formula  space group  theory  bulk modulus [GPa]
Sr2Te3  P-1, #2  ML-r2SCAN+D4  28
Hf3TiAl2Zn2Ga4Pd4  I-4m2  ML-r²SCAN  139
Ba3Ga2ZrO8  P-3m1, #164  ML-r²SCAN  105
TiMn4Nb5In3Cu  I4/mmm  ML-r²SCAN  114
Y9Cu2Ni4Pt2Au  Fdd2  ML-r²SCAN  86
La3Mn2Ag3  C2/m  ML-r²SCAN  51
LiCr2MoClO5  P21/m, #11  ML-r²SCAN  84
AuGaF8  P-1, #2  ML-r2SCAN+rVV10  29